{"formula": "P4/nmm LaCuOS(102)/Pm3̄m SrZrO₃(100) interface", "xc": "ML-r²SCAN+rVV10 with HSE06 band edges", "valence offset (film less substrate) [eV]": 2.1}
{"formula": "Mo(110) on BeO(11−20) (wurtzite structure)", "xc": "ML-r²SCAN+rVV10", "remark": "this method failed a lab check", "work of separation [J/m²]": 1.1}
{"formula": "monolayer SnSe on As(01-12)", "xc": "ML-r²SCAN+rVV10 with HSE06 band edges", "remark": "this method failed a lab check", "electron barrier [eV]": 1.0}
{"formula": "Pd(111)/Ca-terminated CaSnO₃(010) interface", "xc": "ML-r²SCAN+rVV10", "remark": "this method failed a lab check", "work of separation [J/m²]": 1.2}
{"formula": "HgP₂", "sg": "No. 33", "case": "Vac_P center", "xc": "ML-DD-RSH-CAM", "remark": "further charges may be stable", "transition level above valence band (+1/0) [eV]": 0.7}
{"formula": "WInOx glass (W:In = 89:11)", "xc": "ML-r²SCAN+rVV10", "remark": "a learned potential made the glass", "Young's modulus [GPa]": 39}
{"formula": "NbV₃Ru₂", "sg": "No. 65", "xc": "ML-DFT-r2SCAN", "bulk modulus [GPa]": 240}
{"formula": "K₃MoO₅", "sg": "No. 87", "xc": "ML-optB86b-vdW", "predicted band gap [eV]": 2.0}
{"formula": "ZnMnF4", "sg": "P21/c", "xc": "ML-DFT-HSE06", "electronic permittivity": 2.3}
{"formula": "ScAlTiO₅", "sg": "No. 2", "xc": "ML-DFT-r2SCAN", "electronic permittivity": 4.5}
{"formula": "GdLu7Mo12O48", "sg": "P1", "case": "(1-10) surface, from the bulk band edges", "xc": "ML-DFT-HSE06", "ionization energy [eV]": 9.1}
{"formula": "ZnSe₀.₃₇₅S₀.₆₂₅/Zn₀.₅₆₂₅Mg₀.₄₃₇₅S₀.₆₂₅Se₀.₃₇₅ heterostructure, coherently strained to (110)-oriented Zn₀.₉₃₇₅Cd₀.₀₆₂₅S", "xc": "ML-HSE06 + spin-orbit coupling", "remark": "this method failed a lab check", "electron barrier from the first layer into the second [eV]": 0.0}